- monoclinic CuMoSe₂ in P2₁/m: ML-DFT-HSE06 predicted bandgap energy 0.0 eV
- trigonal CsHoK₂O₈V₂ in P3̄m1: ML-DFT-HSE06 (remark: 4f levels left out) predicted bandgap energy 5.0 eV
- rhombohedral Ba₃O₉Sm₄ in R3̄c: ML-DFT-HSE06 (remark: 4f levels left out) predicted bandgap energy 4.9 eV
- rhombohedral Cr₃GaMg₂Se₈ in R3̄m: ML-DFT-HSE06 predicted bandgap energy 1.5 eV
- monoclinic AgAuF₂I₂ in C2/c: ML-DFT-HSE06 predicted bandgap energy 1.3 eV
- triclinic Li₄Nb₂O₇ in P1̄: ML-DFT-HSE06 predicted bandgap energy 5.4 eV
- GaAlF4 in C2/m: ML-DFT-HSE06 predicted bandgap energy 4.5 eV
- hexagonal FeNa₃O₆ in P6₃22: ML-DFT-HSE06 predicted bandgap energy 2.6 eV
- tetragonal K₂Se₅Sn₂Te₅Tl₂ in I4/mcm: ML-DFT-HSE06 predicted bandgap energy 1.0 eV
- orthorhombic Al₈HfO₁₄ in Pmc2₁: ML-DFT-HSE06 predicted bandgap energy 5.2 eV
- tetragonal AuSbSn₂Te₆V₂ in P4/nmm: ML-DFT-HSE06 predicted bandgap energy 0.0 eV
- triclinic Cd₃Ga₂Te₁₀Zn in P1: ML-DFT-HSE06 predicted bandgap energy 1.5 eV
- orthorhombic CeCsS₅Sc in Cmcm: ML-DFT-HSE06 predicted bandgap energy 1.6 eV
- orthorhombic RuSe₈Sn₈ in P2₁2₁2₁: ML-DFT-HSE06 predicted bandgap energy 1.0 eV
- orthorhombic CuKLa₂S₄ in Cmcm: ML-DFT-HSE06 predicted bandgap energy 1.9 eV
- Sr4SeSCl4 in P-1: ML-DFT-HSE06 predicted bandgap energy 4.3 eV